Machine-learning estimates, not calculations

ML-predicted r2SCAN+rVV10 gives LaPt2(110) [Fd-3m] grown on Mg(0001) [P6_3/mmc] a work of separation W_sep of 2.45 J/m². ML-predicted r2SCAN+rVV10 predicts that the interface between V(110) and CdF2(111) (remark: this method failed a lab check: a work of adhesion's change between two substrates) has a work of separation W_sep of 2.34 J/m². ML-predicted r2SCAN+rVV10 gives the interface between Ni(111) and CaO(110) (remark: this method failed a lab check: a work of adhesion's change between two substrates) a work of separation W_sep of 1.71 J/m². ML-predicted r2SCAN+rVV10 predicts that ScSi(001) [Cmcm] grown on Mo3Ga(110) [Pm-3n] has a work of separation W_sep of 3.61 J/m². ML-predicted r2SCAN+rVV10 predicts that Pt(111) [Fm-3m] grown on TlBiS2(10-11) [R-3m] (remark: this method failed a lab check: work of separation) has a work of separation W_sep of 1.5 J/m². ML-predicted r2SCAN+rVV10 predicts that Sr2B2O5(001) [P2_1/c] grown on CaWO4(001) [I4_1/a] has a work of separation W_sep of 0.83 J/m². ML-predicted r2SCAN+rVV10 predicts that Ni(001) on IrO2(110) (rutile structure) (remark: this method has passed no lab check, and failed one on pairs that react) has a work of separation W_sep of 3.15 J/m². ML-predicted r2SCAN+rVV10 gives Zr2InN(0001) [P6_3/mmc] grown on Ni3S2(10-11) [R32] a work of separation W_sep of 3.87 J/m². ML-predicted r2SCAN+rVV10 gives Rb2ZnCl4(010) [Pnma] grown on CaPtO3(110) [Cmcm] a work of separation W_sep of 0.78 J/m². ML-predicted r2SCAN+rVV10 gives Ba2ZnAs2(010) [Ibam] grown on NdPO4(001) [P2_1/c] a work of separation W_sep of 0.87 J/m². ML-predicted r2SCAN+rVV10 predicts that P-6m2 WC(10-11) on Immm CsO(010) (remark: this method failed a lab check: work of separation) has a work of separation W_sep of 2.35 J/m². ML-predicted r2SCAN+rVV10 gives NbAu2(11-20) [P6/mmm] grown on AgAlSe2(110) [I-42d] (remark: this method failed a lab check: work of separation) a work of separation W_sep of 1.69 J/m². ML-predicted r2SCAN+rVV10 gives MoSi2(101) [I4/mmm] grown on BaTiO3(100) [P4mm] (remark: this method failed a lab check: work of separation) a work of separation W_sep of 1.94 J/m². ML-predicted r2SCAN+rVV10 predicts that Ta2C(01-11) [P-3m1] grown on Mo3B2(100) [P4/mbm] has a work of separation W_sep of 4.38 J/m². ML-predicted r2SCAN+rVV10 gives YH2(110) [Fm-3m] grown on Nb3Al2C(110) [P4_132] a work of separation W_sep of 2.39 J/m². ML-predicted r2SCAN+rVV10 gives Cu2GeTe3(121) [Imm2] grown on SrSb2O6(10-11) [P-31m] (remark: this method failed a lab check: work of separation) a work of separation W_sep of 0.75 J/m².